Surrogate-model predictions

Task: estimate the surrogate HSE06 result for Cd on Hf's site next to Nb on Hf's site in monoclinic HfO2 (P21/c).
Answer: pair binding energy (Cd<sub>Hf</sub><sup>2-</sup> + Nb<sub>Hf</sub><sup>-</sup> → (Cd<sub>Hf</sub>–Nb<sub>Hf</sub>)<sup>3-</sup>, energy released on pairing) -0.31 eV